A fitted model's guesses (not first-principles results):

| compound | space group | case | method | remark | result |
|---|---|---|---|---|---|
| TiGa<sub>3</sub>/AlN(0001) Schottky junction | - | - | ML-r2SCAN | - | interfacial energy γ 1.79 J/m^2 |
| Ge<sub>0.1875</sub>Si<sub>0.8125</sub>/In<sub>0.75</sub>Al<sub>0.25</sub>As<sub>0.0625</sub>P<sub>0.9375</sub> interface grown on Si<sub>0.8125</sub>Ge<sub>0.1875</sub>(001) | - | - | ML-HSE06 with spin–orbit coupling | this method failed a lab check | CBO (In<sub>0.75</sub>Al<sub>0.25</sub>As<sub>0.0625</sub>P<sub>0.9375</sub> relative to Si<sub>0.8125</sub>Ge<sub>0.1875</sub>) 0.30 eV |
| glassy gallium-antimony-tellurium-sulfur (42 at.% Ga, 11 at.% Sb, 24 at.% Te and 23 at.% S) | - | - | ML-HSE06 | a learned potential made the glass | estimated bandgap energy with band tails omitted 1.94 eV |
| ordered Cu<sub>2</sub>Sn<sub>0.25</sub>Si<sub>0.75</sub>S<sub>3</sub> | No. 1 | - | ML-r2SCAN | - | heat of formation -0.52 eV/atom |
| glassy Si<sub>29.9</sub>Al<sub>8.9</sub>O<sub>37.3</sub>N<sub>23.9</sub> | - | - | ML-r2SCAN+rVV10 | a learned potential made the glass | Young's modulus 150 GPa |
| ordered K<sub>0.5</sub>Rb<sub>0.5</sub>Te<sub>3</sub> | No. 108 | - | ML-HSE06 | - | ion-clamped dielectric constant 12.0 |
| Cu<sub>2</sub>HfS<sub>3</sub> | No. 12 | (100) slab, from the bulk band edges | ML-HSE06 | - | E<sub>vac</sub> − E<sub>VBM</sub> 5.57 eV |
| 413 MAX phase AlTi<sub>4</sub>N<sub>3</sub>(0001)/hexagonal Mg(10-11), coincidence cell 3 | - | - | ML-r2SCAN+rVV10 | this method failed a lab check | work of separation 2.89 J/m^2 |
| BGeLi | No. 164 | (01-12) slab | ML-r2SCAN | - | surface energy 0.95 J/m^2 |
| ZrBi/GaSb(001) Schottky junction | - | - | ML-r2SCAN with HSE06 band edges | this method failed a lab check | barrier height Φ<sub>Bn</sub> 0.28 eV |
| MgO(110)–Rh(001) interface | - | - | ML-r2SCAN+rVV10 with HSE06 band edges | - | barrier height Φ<sub>Bn</sub> 3.37 eV |
| IrGe3As3 | Cm | - | ML-r2SCAN | - | shear elastic modulus 70 GPa |
| Co<sub>3</sub>Mg<sub>2</sub>NbO<sub>9</sub> | No. 12 | - | ML-r2SCAN+U | - | CBM effective mass 1.75 m₀ |
| AcF<sub>6</sub>LiNi | No. 149 | - | ML-HSE06 | - | ion-clamped dielectric constant 2.20 |
| B<sub>7</sub>SiTaTi<sub>3</sub> | No. 63 | - | ML-r2SCAN | - | B<sub>0</sub> 259 GPa |
| BiCa<sub>2</sub>Sn<sub>2</sub> | No. 127 | - | ML-r2SCAN+rVV10 | - | shear elastic modulus 18.0 GPa |
| orthorhombic YF<sub>3</sub>(101)/tetragonal HfO<sub>2</sub>(001) stack | - | - | ML-r2SCAN+rVV10 with HSE06 band edges | - | VBO (YF<sub>3</sub> relative to HfO<sub>2</sub>) -2.46 eV |
| Al<sub>9</sub>MnSr | No. 194 | - | ML-r2SCAN | - | B<sub>0</sub> 70 GPa |
| cubic KCl(100)/orthorhombic FeSe<sub>2</sub>(101) stack | - | - | ML-r2SCAN+rVV10 with HSE06 band edges | - | VBO (KCl relative to FeSe<sub>2</sub>) -2.31 eV |
| glassy Zn<sub>21.5</sub>Hf<sub>19</sub>O<sub>59.5</sub> | - | - | ML-r2SCAN | a learned potential made the glass | static dielectric constant 16.8 |
| Pt<sub>2</sub>Ta | No. 63 | - | ML-r2SCAN | - | electrical resistivity at 300 K 24.3 micro-ohm cm |
| amorphous Ta85Zr15 oxide | - | - | ML-r2SCAN+rVV10 | a learned potential made the glass | formation energy per atom (E<sub>form</sub>) -3.11 eV/atom |
| CaZn2P4 | Fddd | (001) surface | ML-r2SCAN | - | surface energy 0.64 J/m^2 |
| tetragonal InPS<sub>4</sub>(100)/cubic CrN(100) stack | - | - | ML-r2SCAN+rVV10 with HSE06 band edges | - | VBO (InPS<sub>4</sub> relative to CrN) -1.52 eV |